Within ML-r²SCAN, the (2 1 1) surface of WRuGe (tungsten ruthenium germanide) [F-43m] is found to have a surface energy of 2.57 J/m2.

Within ML-r²SCAN, the (1 0 0) surface of NdTaC2 (neodymium tantalum carbide) [I4_1/amd] is found to have a surface energy of 1.06 J/m2.